Surrogate-model predictions

Li3Sb(100) covered by SrAg5(10-10) by ML-estimated r2SCAN+rVV10 (remark: this method failed a lab check: work of separation) => interfacial work of separation 1.2 J/m^2
PbSe(110) covered by Ba2ZrO4(110) by ML-estimated r2SCAN+rVV10 => interfacial work of separation 0.8 J/m^2
CaSe(100) covered by CaNb2O4(100) by ML-estimated r2SCAN+rVV10 => interfacial work of separation 0.7 J/m^2
Fm-3m Co(111) on R-3m GeSb2Te4(0001) by ML-estimated r2SCAN+rVV10 (remark: this method failed a lab check: work of separation) => interfacial work of separation 1.4 J/m^2
MoB2(10-14) covered by Nb2C(100) by ML-estimated r2SCAN+rVV10 => interfacial work of separation 3.4 J/m^2
Ba3SiO5(001) covered by Sr(10-10) by ML-estimated r2SCAN+rVV10 (remark: this method failed a lab check: work of separation) => interfacial work of separation 0.7 J/m^2
Ibam Ti6Ge5(011) on Pm-3m ScAl3(110) by ML-estimated r2SCAN+rVV10 => interfacial work of separation 2.7 J/m^2
Fm-3m Au(100) on Pbcm CaNb2O4(100) by ML-estimated r2SCAN+rVV10 (remark: this method failed a lab check: work of separation) => interfacial work of separation 1.6 J/m^2